crystal, space group, method, elastic constant C12 [GPa]
ZnSrTe2, Pmn21, ML-r²SCAN+rVV10, 23